- La3Sc3Al2Ni2O14 [P63/mmc]: ML-r²SCAN+U electron effective mass 2.28 m_e
- RbTlGeS3 [C2/m]: ML-r²SCAN+rVV10, without spin-orbit coupling, over all directions electron effective mass 1.12 m_e
- CaSnF4 [Cmcm]: ML-DFT-r2SCAN electron effective mass 0.82 m_e
- InCr5S8 [Cm]: ML-DFT-r2SCAN electron effective mass 2.62 m_e
- MgCo2Mn4O12 [C2]: ML-r²SCAN+U electron effective mass 2.13 m_e
- Ba3Pr2Po2PdO11 [P-4b2]: ML-DFT-r2SCAN electron effective mass 0.97 m_e
- Fr3PtH5 [P213]: ML-DFT-r2SCAN electron effective mass 1.03 m_e
- Ag3CeNp2Se6 [C2/m]: ML-DFT-r2SCAN electron effective mass 3.0 m_e